{"formula": "4H-SiC–a-ZrO1.45P0.36 interface", "xc": "ML-r2SCAN with hybrid band edges", "remark": "a learned potential made the glass; this method failed a lab check", "barrier height for electrons going from 4H-SiC to Zr1O1.45P0.36 [eV]": -0.05}
{"formula": "TiMoTc2", "sg": "Fm-3m", "xc": "ML-r2SCAN meta-GGA", "shear modulus [GPa]": 127}
{"formula": "ordered WIn0.5Al0.5", "sg": "Fm-3m", "xc": "ML-r2SCAN meta-GGA", "bulk modulus [GPa]": 182}
{"formula": "Ti", "sg": "P63/mmc", "case": "single dysprosium impurity atom", "xc": "ML-r2SCAN meta-GGA", "enthalpy of solution from the pure element [eV]": 1.22}